Wherever a method is named below, the value is a machine-learned estimate of what it would give, not a calculation or measurement. Some random noise has been added.

Q: What is the ML-predicted HSE06 neutral-pair binding energy (positive when the pair is more stable than its separate neutral parts) for the nearest-neighbour pair of a vacancy left by a missing Ge atom and Zr at a site normally held by Ge in SiGe, ordered as zinc blende (the real alloy is random)? A: 2.9 eV.
Property: best-site segregation energy (interface minus semiconductor interior); system: interstitial Zr where La2Ni3 (relaxed from COD 1540869) meets Si(001) (remark: an idealized interface); ML-predicted r2SCAN value: -2.4 eV.
Estimated pairwise binding energy for a single Cl atom replacing O with the Y-on-Mg substitution as its nearest neighbour in rock-salt MgO (remark: all defects neutral) (ML-predicted HSE06): 0.05 eV.
According to ML-predicted HSE06, the binding energy for an interstitial Mn atom next to Ag substituting for Ge in SiGe, ordered as zinc blende (the real alloy is random) (remark: all defects neutral) equals about 1.94 eV.
We report the ML-predicted HSE06 pair binding energy (energy of the isolated neutral defects minus that of the neutral pair) for Cl at a site normally held by O with one Bi atom in place of a host O atom as its nearest neighbour in Al2O3 (C2/m) as 1.5 eV.
The short answer is that the ML-predicted HSE06 trap binding energy (last interstitial only, all species neutral, positive if trapped) for Nb at an interstitial site trapped by a vacancy decorated with one S on adjacent substitutional sites in Si (Fd-3m) is 2.77 eV.
